Properties predicted by machine learning for materials that may not exist.

When Ag2 Ga1 Sr5 in No. 140 is calculated with ML-r²SCAN, the shear modulus is 11.6 GPa. When Al3 Ba1 Ge9 N20 O1 Sm5 in No. 1 is calculated with ML-r²SCAN, the shear modulus is 78 GPa. When Ni6Au11Ge7 in Fm-3m is calculated with ML-GGA-PBEsol, the shear modulus is 23.1 GPa. When Br9 Cs5 Sn1 in No. 194 is calculated with ML-r²SCAN, the shear modulus is 5.2 GPa. We ran ML-r²SCAN on B3 Mn1 O6 in No. 148 and found that its shear modulus is 41.0 GPa. We ran ML-r²SCAN on Al1 Co3 Si8 Sr7 in No. 63 and found that its shear modulus is 36.8 GPa. We ran ML-r²SCAN on Ca1 Ga6 Sc2 in No. 191 and found that its shear modulus is 52 GPa. We ran ML-r²SCAN on Si3Te5 in P-3m1 and found that its shear modulus is 11.3 GPa. We ran ML-r²SCAN on Ag1 Ba1 in No. 63 and found that its shear modulus is 10.2 GPa. We ran ML-r2SCAN+rVV10 on Be3 Se11 Ti3 Zr1 in No. 18 and found that its shear modulus is 29.5 GPa. We ran ML-r²SCAN on InGeSe3 in P-31m and found that its shear modulus is 13.4 GPa. We ran ML-r2SCAN+U on SrGaWO5 in C2/c and found that its shear modulus is 52 GPa. When Ge2 Pd1 Zr1 in No. 123 is calculated with ML-r²SCAN, the shear modulus is 43.3 GPa. We ran ML-r2SCAN+rVV10 on F4 O1 Rb2 Te1 in No. 63 and found that its shear modulus is 12.3 GPa. When S1 Sc2 Se1 Te2 Y2 in No. 119 is calculated with ML-r²SCAN, the shear modulus is 41.3 GPa. We ran ML-r²SCAN on Ca2 Pd5 Pt7 Zr4 in No. 97 and found that its shear modulus is 60 GPa. When Li1 N1 Pt2 V3 in No. 227 is calculated with ML-r²SCAN, the shear modulus is 109 GPa. We ran ML-r²SCAN on V12RhGe3 in Cmme and found that its shear modulus is 92 GPa. We ran ML-r²SCAN on Al6 Au1 Ta1 in No. 123 and found that its shear modulus is 74 GPa. When B3 Hf1 Sb1 in No. 63 is calculated with ML-r²SCAN, the shear modulus is 81 GPa. When CrThSbO6 in P-31c is calculated with ML-r2SCAN+U, the shear modulus is 78 GPa. When Cu4 Sb1 Sn3 in No. 156 is calculated with ML-r2SCAN+rVV10, the shear modulus is 33.1 GPa. We ran ML-r²SCAN on Ga1 Hf5 S10 Se3 Sn3 in No. 12 and found that its shear modulus is 19.0 GPa. When In4 Rh1 Zr1 in No. 129 is calculated with ML-r2SCAN+rVV10, the shear modulus is 43.6 GPa. We ran ML-r²SCAN on Mn1 Ta24 W7 in No. 69 and found that its shear modulus is 75 GPa. When Au2 O3 Sn1 in No. 19 is calculated with ML-r2SCAN+U, the shear modulus is 20.8 GPa. We ran ML-r²SCAN on Ag1 Pt2 S4 in No. 227 and found that its shear modulus is 22.5 GPa. We ran ML-r²SCAN on Hf1 Ir4 Si1 Ti3 Zn11 in No. 123 and found that its shear modulus is 66 GPa. When Fe6 O1 Sc2 in No. 12 is calculated with ML-r²SCAN, the shear modulus is 67 GPa. When Y₉HoTi₃₁HC₃₂ in No. 187 is calculated with ML-r²SCAN, the shear modulus is 121 GPa. When Al2 Mn1 Sb1 Ti4 in No. 123 is calculated with ML-r²SCAN, the shear modulus is 56 GPa. We ran ML-r2SCAN+rVV10 on Ga4 S13 Sb2 Sr1 Zn1 in No. 14 and found that its shear modulus is 16.5 GPa.